ML-r2SCAN+rVV10 predicts that P4/ncc Sr3SiO5(110) on F-43m AlP(111)A, fit 2 (remark: this method failed a lab check) has an ideal work of separation of 1.66 J m⁻².
ML-r2SCAN+rVV10 gives hexagonal WS₂(0001) with an orthorhombic Ca₃SiO(100) overlayer (remark: this method failed a lab check) an ideal work of separation of 0.69 J m⁻².
ML-r2SCAN+rVV10 gives cubic TiC(100) with a monoclinic HfSe₃(001) overlayer (remark: this method failed a lab check) an ideal work of separation of 0.50 J m⁻².
ML-r2SCAN+rVV10 gives rhombohedral La₄Ti₃O₁₂(101̄4) with a hexagonal Pt₂Si₃(0001) overlayer, coincidence cell 2 (remark: this method failed a lab check) an ideal work of separation of 1.78 J m⁻².
ML-r2SCAN+rVV10 gives cubic Ge(100) with a cubic ZnS(110) overlayer, coincidence cell 2 (remark: this method failed a lab check) an ideal work of separation of 0.78 J m⁻².
ML-r2SCAN+rVV10 gives Pnma LaGaO3(100) on Ia-3 La2O3(110) (remark: this method failed a lab check) an ideal work of separation of 1.51 J m⁻².
ML-r2SCAN+rVV10 gives cubic Bi₁₂GeO₂₀(110) with a tetragonal InGaP₂(001) [zincblende (100)] overlayer (remark: this method failed a lab check) an ideal work of separation of 0.91 J m⁻².
ML-r2SCAN+rVV10 gives cubic BeTe(100) with a cubic Si(110) overlayer (remark: this method failed a lab check) an ideal work of separation of 1.35 J m⁻².